| crystal | functional | remark | density [g/cc] |
|---|---|---|---|
| a-Hf₀.₇₅La₀.₂₅O₀.₉₇₇N₀.₅₉₉ | ML-r²SCAN+rVV10 | a learned potential made the glass | 8.83 |
| a-B₀.₈₅Si₀.₁Y₀.₀₅O₀.₇₁₁N₀.₅₅₉ | ML-r²SCAN+rVV10 | a learned potential made the glass | 2.28 |